Neural-network predictions for materials that may not exist.

We ran ML-r2SCAN on SmHf3N5 (Cmcm) (remark: 4f moments left out) and found that its magnetic moment is 0.00 μ_B/atom.